Estimated by a model fitted to DFT

monoclinic HfO2, N on O's site next to Sn on Hf's site
functional: ML-predicted HSE06
remark: shallow levels aren't counted
transition level above valence band (+5/+4): 0.57 eV

4H-SiC in P63mc, 1NN complex of Mn at an interstitial site with O occupying one Si site
functional: surrogate HSE06
remark: shallow levels aren't counted
+1/0 level, VBM-referenced: 1.92 eV

monoclinic ZrO2 in P21/c, Si-on-Zr substitution next to the Al_Zr substitutional defect
functional: ML-estimated HSE06
remark: shallow levels aren't counted
+2/+1 charge-state transition energy above the VBM: 0.43 eV